{"compound": "Ga2AsP(110) covered by ZrGa", "method": "ML-DFT-r2SCAN", "interface energy E_int [J m⁻²]": 0.20}
{"compound": "Cs6CaCd3Se7", "space_group": "Cm, #8", "method": "ML-r2SCAN and r2SCAN+rVV10", "ε_inf": 4.23}
{"compound": "non-crystalline Nb0.51Te0.32Sr0.17O2.08", "method": "ML-r2SCAN+rVV10", "remark": "a learned potential made the glass", "Young modulus [GPa]": 56}
{"compound": "Ti2NiAsSe3", "space_group": "Pmna, #53", "method": "ML-DFT-r2SCAN", "bulk resistivity at room temperature [micro-ohm cm]": 81}